{"formula": "NaCrV(AsO4)2(OH)2", "sg": "P1", "xc": "ML-r2SCAN+U", "estimated Eg [eV]": 1.21}
{"formula": "Ba8Mn3O16Sn", "sg": "I4/mmm", "xc": "ML-r2SCAN+U", "bulk modulus B [GPa]": 109}
{"formula": "AlIn2Mn", "sg": "I4mm", "case": "In and Mn on each other's sites, charge: 0", "xc": "ML-r2SCAN meta-GGA", "energy cost of swapping two nearby atoms [eV]": 0.69}
{"formula": "RbSc2Hf5N8", "sg": "P63/mmc", "case": "(20-23) surface", "xc": "ML-r2SCAN meta-GGA", "r²SCAN adsorption energy of H [eV]": -1.03}
{"formula": "W2ZnMo2", "sg": "I-4m2", "case": "neutral Zn vacancy, Zn-rich", "xc": "ML-r2SCAN meta-GGA", "E_f [eV]": 2.35}
{"formula": "cadmium aluminum sulfide", "sg": "I-4", "case": "at T = 300 K", "xc": "ML-r2SCAN+rVV10", "isotope-pure lattice thermal conductivity (LTC) [W m⁻¹ K⁻¹]": 7.1}
{"formula": "TiN(001) on IrO2(110) (rutile structure)", "xc": "ML-r2SCAN+rVV10", "remark": "this method failed a lab check", "interface separation energy [J m-2]": 2.96}
{"formula": "bilayer CdTe", "xc": "ML-r2SCAN+rVV10", "remark": "this method failed a lab check", "separation energy per unit area [J m-2]": 0.273}
{"formula": "(001) Cs4Sc14Se21 surface", "sg": "C2/m", "xc": "ML-DFT-LDA", "workfunction [eV]": 1.48}
{"formula": "NiIr5S8", "sg": "F-43m", "xc": "ML-r2SCAN meta-GGA", "ωp [eV]": 2.11}
{"formula": "amorphous S56Sb6Te38", "xc": "an ML model of a learned potential", "mass density (ρ) [g/cm3]": 4.08}
{"formula": "Ba2HfO4", "sg": "I4/mmm", "case": "K on Ba's site, in the growth that favours it most", "xc": "ML-r2SCAN with HSE06 band edges", "remark": "further charges may be stable", "defect formation enthalpy with the Fermi energy at midgap [eV]": -0.59}
{"formula": "(11-4) Ag2La2Rh surface", "sg": "C2/m", "xc": "ML-r2SCAN meta-GGA", "surface energy per unit area [J m-2]": 0.80}
{"formula": "amorphous Si0.86Ta0.09Mg0.05OxNy (N/(N+O) = 0.39)", "xc": "ML-r2SCAN meta-GGA", "remark": "a learned potential made the glass", "estimated band gap including tail states [eV]": 2.52}
{"formula": "barium cuprate", "sg": "Cmcm", "xc": "ML-PBEsol+U", "total (electronic + ionic) dielectric constant": 17.1}
{"formula": "CuNi2Si2", "sg": "C2/c", "xc": "ML-r2SCAN meta-GGA", "bulk modulus B [GPa]": 180}
{"formula": "α-MoGe2(101)/monoclinic Cu2SiS3(010) stack", "xc": "ML-r2SCAN+rVV10 with HSE06 band edges", "remark": "this method failed a lab check", "Schottky barrier to the conduction band [eV]": 1.49}
{"formula": "Zr2Au3Ga", "sg": "P63/mmc", "case": "(10-10) surface", "xc": "ML-RPBE", "E_ads(H) from RPBE [eV]": -0.55}
{"formula": "Ca2O20Si8Th", "sg": "I422", "case": "at T = 300 K", "xc": "ML-r2SCAN meta-GGA", "isotope-pure lattice thermal conductivity (LTC) [W m⁻¹ K⁻¹]": 1.51}
{"formula": "B5In7Mg", "sg": "Imm2", "xc": "ML-r2SCAN meta-GGA", "ωp [eV]": 4.92}
{"formula": "Ga3O4Br", "sg": "Cmcm", "xc": "ML-r2SCAN meta-GGA", "electron effective mass [m_0]": 0.28}
{"formula": "CaMg2Sb2", "sg": "P-3m1", "xc": "ML-r2SCAN meta-GGA", "isotropic average of the lattice thermal conductivity tensor at 300 K without isotopic disorder (phonon Boltzmann equation, r2SCAN meta-GGA) [W m⁻¹ K⁻¹]": 5.7}
{"formula": "SnP3 contact to GaSb(001)", "xc": "ML-r2SCAN meta-GGA", "interfacial energy γ [J m-2]": 0.51}
{"formula": "Cd2IrN6Na", "sg": "Fm-3m", "case": "Va_N⁰, N-rich limit", "xc": "ML-r2SCAN meta-GGA", "E_f [eV]": 0.03}